Estimates for ideal, clean interfaces

According to estimated r2SCAN+rVV10, cubic Co$_{2}$MnSn (111) with a hexagonal LaZn$_{5}$ (0001) overlayer has an ideal work of separation (W$_{sep}$) of 3.5 J m-2.